face-centered cubic platinum, dilute Ga solute; ML-r2SCAN; heat of solution from its element: -1.84 eV
Cu (copper) in Fm-3m, No. 225, dilute Ag solute; ML-r2SCAN; heat of solution from its element: 0.61 eV
Mn (manganese) in I-43m, No. 217, dilute Fe solute; ML-r2SCAN; heat of solution from its element: -0.21 eV
Bi (bismuth) in R-3m, No. 166, dilute S solute; ML-r2SCAN+rVV10; heat of solution from its element: 0.30 eV
W in Im-3m, dilute Ti solute; ML-r2SCAN; heat of solution from its element: -0.75 eV
Ag (silver) in Fm-3m, No. 225, dilute Se solute; ML-r2SCAN; heat of solution from its element: 0.14 eV
body-centered cubic technetium, dilute Fe solute; ML-r2SCAN; heat of solution from its element: 0.09 eV
In in Fm-3m, dilute Nb solute; ML-r2SCAN; heat of solution from its element: 1.13 eV
fcc aluminum, dilute Cu solute; ML-r2SCAN; heat of solution from its element: -0.09 eV
Sn (tin) in Fd-3m, No. 227, dilute Ta solute; ML-r2SCAN; heat of solution from its element: 3.11 eV
Fe in P4132, dilute Sr solute; ML-r2SCAN; heat of solution from its element: 4.58 eV
Cr in Im-3m, dilute W solute; ML-r2SCAN; heat of solution from its element: 0.78 eV